Approximate values: calculated results with some random noise added.

Note on In on Ga's site next to a vacancy of O in beta-Ga2O3 (C2/m): association energy for neutral defects (> 0 is attractive) with approximate HSE06 hybrid DFT is 0.80 eV.
Checked the approximate HSE06 hybrid DFT association energy for neutral defects (> 0 is attractive) for the complex formed by an Al-for-Zr substitution and a N-for-O substitution in monoclinic ZrHfO4 (Pc, alloy with ordered site occupancy) and got about 1.9 eV.
Evaluating the association energy for neutral defects (> 0 is attractive) for the complex formed by a Te-for-P substitution and a Zn-for-Ga substitution in GaP with approximate HSE06 hybrid DFT gives about 2.08 eV.
Within the approximate HSE06 hybrid DFT approximation, the association energy for neutral defects (> 0 is attractive) for the complex formed by a B-for-Si substitution and a F-for-O substitution in zircon-type HfSiO4 takes the value about 6.74 eV.
When the complex formed by an Al-for-Ga substitution and a Zn-for-Ga substitution in GaN is treated with approximate HSE06 hybrid DFT, the association energy for neutral defects (> 0 is attractive) is 0.06 eV.
